Estimates for ideal, clean interfaces

I-4 BPO4(100) on P63mc BeO(10-10); ML-predicted r²SCAN+rVV10; work of separation W_sep: 0.4 J/m^2
I4/mcm CoSn2(100) on Pm-3n W(111); ML-predicted r²SCAN+rVV10; work of separation W_sep: 3.9 J/m^2
Ti(0001) on Sn-ended Ti2SnC(0001) (211 MAX structure); ML-predicted r²SCAN+rVV10 (remark: this method has passed no lab check, and failed one on pairs that react); work of separation W_sep: 3.6 J/m^2
MgGeP2 (001) [I-42d] deposited on Si3Ge (110) [P-4m2] [diamond structure (100)]; ML-predicted r²SCAN+rVV10; work of separation W_sep: 2.2 J/m^2
FeSn (10-10) [P6/mmm] deposited on VB (010) [Cmcm]; ML-predicted r²SCAN+rVV10; work of separation W_sep: 3.3 J/m^2
Im-3m V(110) on Fm-3m Pt(111); ML-predicted r²SCAN+rVV10; work of separation W_sep: 6.7 J/m^2
Co2Al9 (101) [P21/c] deposited on MoS2 (0001) [P63/mmc]; ML-predicted r²SCAN+rVV10 (remark: this method failed a lab check: work of separation); work of separation W_sep: 1.2 J/m^2
ScGe2 (021) [Cmcm] deposited on CaP (10-10) [P-62m]; ML-predicted r²SCAN+rVV10 (remark: this method failed a lab check: work of separation); work of separation W_sep: 1.6 J/m^2
Ir (111) [Fm-3m] deposited on MnF2 (110) [P42/mnm]; ML-predicted r²SCAN+rVV10 (remark: this method failed a lab check: work of separation); work of separation W_sep: 0.7 J/m^2
Rb3AuO (110) [Pm-3m] deposited on BaSiN2 (010) [Cmce]; ML-predicted r²SCAN+rVV10; work of separation W_sep: 1 J/m^2
P42/nmc Nb4O5(201) on Fm-3m Li2S(111); ML-predicted r²SCAN+rVV10 (remark: this method failed a lab check: work of separation); work of separation W_sep: 0.9 J/m^2
Fm-3m LaH2(111) on P-3m1 CaZn2P2(0001); ML-predicted r²SCAN+rVV10 (remark: this method failed a lab check: work of separation); work of separation W_sep: 1.8 J/m^2
Zr5Te4 (110) [I4/m] deposited on Sb (0001) [R-3m]; ML-predicted r²SCAN+rVV10; work of separation W_sep: 0.5 J/m^2
BaSnO3 (100) [Pm-3m] deposited on La2O2Se (01-11) [P-3m1]; ML-predicted r²SCAN+rVV10; work of separation W_sep: 1.5 J/m^2
Cmcm ScGe(111) on P63/mmc Ti3AlC2(0001); ML-predicted r²SCAN+rVV10; work of separation W_sep: 3.3 J/m^2
Fd-3m LaRh2(111) on Pm-3m ScPt3(100); ML-predicted r²SCAN+rVV10; work of separation W_sep: 3.4 J/m^2